ML estimates for real and hypothetical materials

## amorphous Sb94Ti6 oxide
ML-HSE06 results
remark: a learned potential made the glass
predicted gap with tail states: 3.45 eV

## CrZrSe4 in P2/m
ML-r2SCAN+rVV10 results
bulk modulus: 37.5 GPa

## BiMgCo3S8 in R-3m
ML-r2SCAN+U results
remark: without LO-TO splitting
highest zone-center phonon: 385 cm-1

## Ti2In3CuP2Se7 in P-4m2, Se vacancy
ML-DD-RSH-CAM results
remark: further charges may be stable
transition level above valence band (0/-1): 0.96 eV

## La3Zn2Al in P-3m1, (01-11) face
ML-r2SCAN+rVV10 results
work function: 3.08 eV

## RhGe5Mg2 in Pbam
ML-r2SCAN results
predicted band gap: 0.00 eV

## ScRh16Pt7 in Cm
ML-r2SCAN results
plasma frequency: 4.86 eV

## Mg3MnS4 in P-4m2
ML-r2SCAN results
predicted band gap: 3.14 eV

## C18H18N4O4 in I-42m
ML-HSE06 results
static dielectric constant: 3.75

## HgTiO3 in C2/c
ML-r2SCAN results
bulk modulus: 83 GPa

## GaAg13Se3N6O8 in P-1
ML-r2SCAN results
hole mass: 2.11 m_e

## ErZn12/SiGe (001)
ML-r2SCAN with HSE06 band edges results
remark: this method failed a lab check; 4f levels left out
electron barrier: 0.51 eV

## tetragonal CaO2 (001)/rhombohedral KPrO2 (10-14) heterointerface
ML-r2SCAN+rVV10 with HSE06 band edges results
remark: 4f levels left out
valence offset (film less substrate): -0.77 eV

## ScSb/AlP (001)
ML-r2SCAN with HSE06 band edges results
remark: this method failed a lab check
electron barrier: 0.49 eV

## Ge–Si–As–Se glass (3 at.% Ge, 7 at.% Si, 39 at.% As and 51 at.% Se)
ML-r2SCAN results
remark: a learned potential made the glass
static dielectric constant: 9.9

## CaTi on a-HfSiO4
ML-r2SCAN results
remark: a learned potential made the glass
unrelaxed work of separation: 2.77 J/m²

## Be2GeON2 in Pmc21, at 300 K
ML-r2SCAN results
isotopically pure lattice thermal conductivity: 77 W/(m K)

## P63mc BeO(10-10) on Imma Zn2SnO4(010) [spinel (110)]
ML-r2SCAN+rVV10 with HSE06 band edges results
valence offset (film less substrate): -1.13 eV

## CaFe2Ga9 in P6/mmm
ML-r2SCAN results
formation energy: -0.18 eV/atom

## cubic NiMnSb (111) contact on orthorhombic Sr3GeO (010)
ML-r2SCAN+rVV10 with HSE06 band edges results
remark: this method failed a lab check
electron barrier: 0.82 eV

## HfTiSbAs in P-6m2, neutral arsenic vacancy, arsenic chemical potential at its upper limit
ML-r2SCAN results
formation energy: 4.10 eV

## Fm-3m Pt(110) on Pmn21 AgCu2PS4(110)
ML-r2SCAN+rVV10 with HSE06 band edges results
remark: this method failed a lab check
electron barrier: 1.68 eV

## TcCCl7 in P21/c
ML-r2SCAN+rVV10 results
formation energy: -0.68 eV/atom

## tetragonal CuInSe2 (110)/cubic Rb2TeCl6 (110) heterointerface
ML-r2SCAN+rVV10 with HSE06 band edges results
valence offset (film less substrate): 2.13 eV

## MgZr2O5 in P21/c
ML-r2SCAN+U results
predicted band gap: 4.38 eV

## TaV4Ga3 in P4/mbm
ML-r2SCAN results
shear modulus: 86 GPa

## VOsSe4 homobilayer
ML-r2SCAN+rVV10 results
remark: this method failed a lab check
work of separation: 0.369 J/m²

## AuIn2 (111)/monolayer Sb2Te3 contact
ML-r2SCAN+rVV10 results
unrelaxed work of separation: 0.51 J/m²

## Hf2MnFe3Ir4Pt2 in C2/m
ML-r2SCAN results
plasma frequency: 3.02 eV

## AgSbO3 in P-1, neutral oxygen vacancy, oxygen chemical potential at its upper limit
ML-r2SCAN results
formation energy: 2.34 eV

## Pt3Sn (111)/monolayer PtTe2 contact
ML-r2SCAN+rVV10 results
unrelaxed work of separation: 1.41 J/m²

## K2SeO2F4 in C2/c
ML-HSE06 results
predicted band gap: 5.61 eV